Estimated by a model fitted to DFT

We ran ML-estimated r2SCAN+rVV10 on P6/mmm YCu5(0001) on P-31c Ti6O(0001) and found that its work of separation per unit area is 4.21 J/m².
We ran ML-estimated r2SCAN+rVV10 on a film of Pm-3m VTc (100) on P63/mmc NiAs (10-10) and found that its work of separation per unit area is 3.91 J/m².